ML estimates

## orthorhombic Ac4Pd3Pt3O18 in Pmmm
ML-r²SCAN results
rigidity modulus: 72 GPa

## cubic Mo5O4 in Ia-3
ML-r²SCAN results
rigidity modulus: 78 GPa

## monoclinic La4In21Pt7Au28 in P2
ML-r²SCAN results
rigidity modulus: 27.0 GPa

## Sr3AlSbSe7 in I4cm
ML-r2SCAN+rVV10 results
rigidity modulus: 18.7 GPa

## rhombohedral AuInF6 in R-3
ML-r2SCAN+U results
rigidity modulus: 19.1 GPa

## HgSb2F12 in R-3
ML-r2SCAN+rVV10 results
rigidity modulus: 10.3 GPa

## orthorhombic Ni5Hf2Ta3Os10 in Immm
ML-r²SCAN results
rigidity modulus: 135 GPa

## orthorhombic V2WCr2 in Cmcm
ML-r²SCAN results
rigidity modulus: 81 GPa

## Mn6BMoRh6S17 in P-1
ML-r²SCAN results
rigidity modulus: 42.5 GPa

## SrCa4Ag2 in P21/m
ML-r²SCAN results
rigidity modulus: 8.4 GPa

## rhombohedral Mg30MnCoO32 in R-3m
ML-r2SCAN+U results
rigidity modulus: 130 GPa

## rhombohedral Cs2Hg3ZrF12 in R-3m
ML-r²SCAN results
rigidity modulus: 12.8 GPa

## Tb2RhP3 in P63/mmc
ML-r²SCAN results
rigidity modulus: 64 GPa

## V3Ir2Pt3 in Immm
ML-r²SCAN results
rigidity modulus: 134 GPa

## cubic Hf8C5 in P4_332
ML-r²SCAN results
rigidity modulus: 112 GPa

## rhombohedral YCoIn2Ga4 in R-3m
ML-r²SCAN results
rigidity modulus: 32.8 GPa

## tetragonal KNaMgSnSe4 in P-42c
ML-r2SCAN+rVV10 results
rigidity modulus: 13.5 GPa

## tetragonal La2Co2PdP4 in P-4m2
ML-r²SCAN results
rigidity modulus: 68 GPa

## monoclinic Na2V4Ir3O11 in P2_1
ML-r2SCAN+U results
rigidity modulus: 72 GPa

## tetragonal Zn14Cu2Sb7AsIr8 in P4/nmm
ML-r2SCAN+rVV10 results
rigidity modulus: 51 GPa

## orthorhombic NiPd6Au5 in Immm
ML-r²SCAN results
rigidity modulus: 41.1 GPa

## monoclinic Cs9Sr6Pu3CoO19 in Cm
ML-r2SCAN+U results
rigidity modulus: 27.4 GPa

## cubic Ca3ThN4 in Pm-3m
ML-r²SCAN results
rigidity modulus: 64 GPa

## tetragonal BaTiPdHf2 in I-4m2
ML-r²SCAN results
rigidity modulus: 24.1 GPa

## tetragonal W2MoZn in P4/nmm
ML-r²SCAN results
rigidity modulus: 113 GPa

## Y2GeWO8 in I-4
ML-r²SCAN results
rigidity modulus: 50 GPa

## rhombohedral Ni7V in R3m
ML-r²SCAN results
rigidity modulus: 95 GPa

## hexagonal La3Y2Ga10IrPd in P-6m2
ML-r²SCAN results
rigidity modulus: 51 GPa

## cubic Sr2SnC3 in I-43m
ML-r2SCAN+rVV10 results
rigidity modulus: 30.9 GPa

## trigonal Y6FeGe14Rh3 in P-3m1
ML-r²SCAN results
rigidity modulus: 49 GPa

## MgCr6Ge6 in Amm2
ML-r²SCAN results
rigidity modulus: 77 GPa

## tetragonal Zr2I in I4/mmm
ML-r2SCAN+rVV10 results
rigidity modulus: 28.3 GPa